C5H9Br2N3 in P2_1/c
functional: ML-r2SCAN+rVV10
hole mass: 5.6 m_e

ordered Ti0.5Zr0.5C in P-3m1
functional: ML-PBEsol + spin-orbit coupling
resistivity at 300 K: 16.7 μΩ cm

gallium nitride covered by a-Ca2Ga2O5
functional: ML-r2SCAN with hybrid band edges
remark: a learned potential made the glass; this method failed a lab check
electron barrier: 0.88 eV

Sc5AgTe8 in Amm2
functional: ML-HSE06 hybrid DFT
predicted band gap: 0.69 eV

YSc2Ge6SbTe12 in P-1
functional: ML-r2SCAN, over all directions
mean electron effective mass: 0.57 electron masses

amorphous ZrCaON (33.1 at.% Zr, 7.8 at.% Ca, 29.6 at.% O and 29.6 at.% N)
functional: ML-r2SCAN with HSE06's shift
remark: a learned potential made the glass; this method failed a lab check
predicted Tauc gap: 3.02 eV

amorphous Ge-Se-Sb (34 at.% Se and 18 at.% Sb, balance Ge)
functional: ML-r2SCAN with HSE06's shift
remark: a learned potential made the glass; this method failed a lab check
predicted Tauc gap: 0.46 eV

Fm-3m Fe3Al(111) on Fm-3m HfO2(111)
functional: ML-r2SCAN+rVV10 with HSE06 band edges
remark: this method failed a lab check
electron barrier: 1.53 eV

F-43m ZnTe(110) on I4/mcm RbN3(001)
functional: ML-r2SCAN+rVV10
remark: this method failed a lab check
work of separation: 0.33 J/m²

Ba2NiHg2W2O11 in Cc
functional: ML-r2SCAN+U
bulk modulus: 91 GPa

SiOS in P2_13, (110) surface plane, from the bulk band edges
functional: ML-HSE06 hybrid DFT
ionization potential: 8.35 eV

Li3Al2(PO4)3 in R-3, T/K = 300
functional: ML-r2SCAN+U
isotopically pure lattice thermal conductivity: 5.2 W/(m K)